Machine-learning estimates for possibly hypothetical materials.

When Sr6SnSi2 in Immm is calculated with ML-DFT (r2SCAN), the formation energy is -0.48 eV per atom.

When CaLa2Mg3Al3 in C2/m is calculated with ML-DFT (r2SCAN), the formation energy is -0.29 eV per atom.